Estimates, from a fitted model

Columns: ML-estimated Debye characteristic temperature [K]; ML-estimated mean atomic volume [Å³/atom]; ML-estimated shear modulus [GPa]
Y2.79Ti2.21Sn3: 290 23.7 44
LaPt1.1Si0.9: 230 21.7 35
Fe2O7Os2: 480 10.44 90
Fe0.39Ni0.61: 440 11.42 77
Fe0.02Ni0.98: 470 10.95 80
Lu0.86Sc0.14MnSi: 350 17.43 67
Dy0.81Tm0.19Al2: 390 20.2 58
Ta2SB: 420 13.77 130
Al8Cu18Ir3: 380 12.76 67
W0.29Pd0.71: 340 14.62 100
V2O4Cl5: 200 21.6 7.0
Cd3Co2Ir8: 250 14.85 80
Cs0.3Rb0.7CdInTe3: 130 37.6 10
Bi2Rh3Te2: 190 22.1 35
LuCoB4: 650 9.28 160
KSiTe3 (space group #33): 140 34.7 7.6
Eu3ZrSb5: 200 28.4 29
HgNi2Sr (space group #123): 220 20.2 28
TiCo2Si2: 550 12.72 100
Sn0.89In0.11Te: 190 31.6 20
Al4Mo9NiRe: 440 14.91 110
ZrAs1.26P0.14Se0.5: 360 19.42 61
FeNi2: 450 11.31 80
CsRu2Se3: 160 26.3 13